Predictions of a model fitted to DFT for known or invented materials (not simulated directly).

ML-r²SCAN gives Zn3SiO5 (space group P4/ncc) a clamped-ion dielectric permittivity ε(∞) of 3.38.
ML-r²SCAN+rVV10 predicts that K₂TlBr₃ (space group Immm) has a hole mass of 1.24 m0.
ML-r²SCAN predicts that Sc₃IrSn₂AlGe₂ (space group Amm2) has a bulk modulus B of 100 GPa.
ML-r²SCAN+rVV10 predicts that Zr10H20N6NiO8S2 (space group P-1) has a hole mass of 6.2 m0.